Formula; Symmetry; System; Method; Remark; Result
W(110)–ML BiOI interface; -; -; ML-r2SCAN+rVV10; -; rigid work of separation 0.79 J/m²
amorphous silicon boron oxynitride (B/(Si+B) = 0.47, N/(N+O) = 0.15); -; -; ML-r2SCAN with HSE06's shift; "a learned potential made the glass; this method failed a lab check"; estimated Tauc optical gap 5.91 eV
RbSr2Ta3O10; P-3m1; native O interstitial; ML-r2SCAN with HSE06 band edges; further charges may be stable; trap level Et − Ev (0/−) 2.22 eV
MgAs2O6; Pbcn; As vacancy; ML-r2SCAN with HSE06 band edges; further charges may be stable; trap level Et − Ev (0/−) 2.50 eV
AlAs0.75Sb0.25/In0.0625Al0.9375As on InAs(001); -; -; ML-HSE06 with spin–orbit coupling; this method failed a lab check; Ec(In0.0625Al0.9375As) - Ec(AlAs0.75Sb0.25) -0.04 eV
BaSr2GeO4(O2); Cmc21; -; ML-r2SCAN+rVV10; -; electron effective mass 0.75 m_e
Hf3Ru2Al; P4/mmm; -; ML-r2SCAN meta-GGA; -; shear elastic modulus 88 GPa
AlAs0.3125Sb0.6875/InAs0.8125Sb0.1875 on GaSb(110); -; -; ML-HSE06 with spin–orbit coupling; this method failed a lab check; Ec(InAs0.8125Sb0.1875) - Ec(AlAs0.3125Sb0.6875) -1.22 eV
Mg2S6B; Fm-3m; -; ML-r2SCAN meta-GGA; -; shear elastic modulus 17.7 GPa
CaAu11Zn; C2/m; Au_Zn + Zn_Au antisite pair, charge: 0; ML-r2SCAN meta-GGA; -; formation energy of a close antisite pair 0.12 eV
NiTe2–ML BiOCl interface; -; -; ML-r2SCAN+rVV10; -; rigid work of separation 0.23 J/m²
C6H15N3O10P2; Pna2_1; -; ML-r2SCAN meta-GGA; -; electron effective mass 13.9 m_e